Surrogate-model predictions

| Formula | Symmetry | Case | Theory | Result |
|---|---|---|---|---|
| diamond cubic elemental silicon | - | Cl$_\text{i}$-Ag$_\text{Si}$ associate | ML-estimated HSE06 | complex binding energy for (Ag$_\text{Si}$-Cl$_\text{i}$)′ from Ag$_\text{Si}$′ + Cl$_\text{i}^{×}$ (> 0 is attractive) 1.45 eV |
| monoclinic hafnium(IV) oxide | P2$_1$/c | P$_\text{Hf}$-N$_\text{O}$ associate | ML-HSE06 | complex binding energy for (N$_\text{O}$-P$_\text{Hf}$)′′′′ from N$_\text{O}$′ + P$_\text{Hf}$′′′ (> 0 is attractive) -0.5 eV |
| quartz (silicon(IV) oxide) | P3$_2$21 | Cr$_\text{i}$-Ga$_\text{Si}$ associate | surrogate HSE06 | complex binding energy for (Ga$_\text{Si}$-Cr$_\text{i}$)$^{•}$ from Ga$_\text{Si}$′ + Cr$_\text{i}^{••}$ (> 0 is attractive) 3.03 eV |
| monoclinic gallium sesquioxide | - | N$_\text{i}$-Zn$_\text{Ga}$ associate | estimated HSE06 | complex binding energy for (Zn$_\text{Ga}$-N$_\text{i}$)′ from Zn$_\text{Ga}$′ + N$_\text{i}^{×}$ (> 0 is attractive) 0.16 eV |